Surrogate-model predictions

Crystal, Theory, Remark, Interfacial work of separation [J/m2]
PtTe (0001)/monoclinic alumina (100) stack, surrogate r2SCAN+rVV10, this method failed a lab check: work of separation, 0.32
lanthanum antimonide (100)/Pt3Ge (112) stack, surrogate r2SCAN+rVV10, -, 2.1
Ru(0001) on Mo2N(101) (anti-anatase structure), surrogate r2SCAN+rVV10, "this method has passed no lab check, and failed one on pairs that react", 4.31
discandium carbide (01-11)/cesium bromide (110) stack, surrogate r2SCAN+rVV10, this method failed a lab check: work of separation, 0.7